Properties predicted by machine learning for materials that may not exist.

Ta(110) on VB(101) (CrB structure) by ML-r2SCAN+rVV10 (remark: this method failed a lab check) => work of separation 5.08 J/m²
Rh(111)/SrF2(111) by ML-r2SCAN+rVV10 (remark: this method failed a lab check) => work of separation 0.58 J/m²
Ag(001)/AlN(10−10) by ML-r2SCAN+rVV10 (remark: this method failed a lab check) => work of separation 1.50 J/m²
CuAu(101) on La2SiO5(100) (X1 oxyorthosilicate structure) by ML-r2SCAN+rVV10 (remark: this method failed a lab check) => work of separation 0.89 J/m²